Surrogate-model predictions:

ML-HSE06 run on Be₅OSe₄ (space group I-4m2, #119), O self-interstitial (remark: further charges may be stable) finished: transition level above valence band (+1/0) = 0.13 eV
ML-r2SCAN with HSE06 band edges run on SrAu₂O₄ (space group I4₁/a, #88), Co substituting for Sr (remark: further charges may be stable) finished: transition level above valence band (+1/0) = 0.83 eV
ML-r2SCAN with HSE06 band edges run on Ag₂ZnO₄ (space group I4₁/a, #88), Ag vacancy defect (remark: further charges may be stable) finished: transition level above valence band (+1/0) = 1.43 eV
ML-HSE06 run on PmScO₃ (space group Pnma, #62), F substituting for O (remark: further charges may be stable; 4f levels left out) finished: transition level above valence band (+1/0) = 5.55 eV
ML-HSE06 run on indium phosphide (space group F-43m, #216), Te substituting for P (remark: further charges may be stable) finished: transition level above valence band (+1/0) = 1.42 eV
ML-r2SCAN with HSE06 band edges run on Cd₂OS (space group I-42d, #122), O self-interstitial (remark: further charges may be stable) finished: transition level above valence band (+1/0) = 0.76 eV
ML-HSE06 run on Ag₇TaS₆ (space group Pc, #7), As substituting for S (remark: further charges may be stable) finished: transition level above valence band (+1/0) = 0.19 eV
ML-HSE06 run on lead(II) oxide (space group P4/nmm, #129), La substituting for Pb (remark: further charges may be stable) finished: transition level above valence band (+1/0) = 1.90 eV